Machine-learning estimates, not calculations

## polar orthorhombic HfO2, B on Hf's site next to interstitial F
surrogate HSE06 results
remark: shallow levels aren't counted
ε(0/-2) − E_V: 1.76 eV

## 4H-SiC, one Be atom in place of a host Si atom and a single Ba atom replacing C side by side
ML-predicted HSE06 results
remark: shallow levels aren't counted
+2/+1 level relative to the VBM: 0.5 eV